crystal & theory & free energy of segregation to grain boundaries [eV] \\
\hline
hydrogen in aluminum at 850 K & ML-DFT (r2SCAN) & -0.2 \\
Cd in Co at 800 K & ML-DFT (r2SCAN) & -0.7 \\
vanadium in titanium at 900 K & ML-DFT (r2SCAN) & -0.2 \\
Cl in Ag at 650 K & ML-DFT (r2SCAN) & -0.5 \\